Estimates from a network trained on simulations for possibly hypothetical materials:

[ML-r2SCAN+rVV10] 2L-SnPS₃ (remark: this method failed a lab check): work of separation = 0.241 J/m²
[ML-r2SCAN] Sr₄LaGa₃Sn₁₂ in Immm: formation energy = -0.42 eV per atom
[ML-r2SCAN+U] CuMgCoO₄ in Imma, calculated at 300 K: isotopically pure lattice thermal conductivity = 41 W/(m K)
[ML-r2SCAN with HSE06's shift] amorphous Hf46La34Ta12Si8 oxide (remark: a learned potential made the glass; this method failed a lab check): predicted Tauc gap = 5.30 eV
[ML-r2SCAN+rVV10 with HSE06 band edges] I4/mmm In(110) on Cmc21 Zn2PN3(100) (remark: this method failed a lab check): electron barrier = 2.10 eV
[ML-r2SCAN] Ca₃SnSe₄ in P2/c: electronic permittivity by r2SCAN = 6.80
[ML-r2SCAN] RbTlGeO3 in P-1: static dielectric constant = 10.0
[an ML model of a dielectric-dependent hybrid+SOC] NaSbO₃–BaTiO₃ heterointerface on Ba₀.₅Ca₀.₅TiO₃(001) (remark: this method failed a lab check): hole barrier from the first layer into the second = -1.10 eV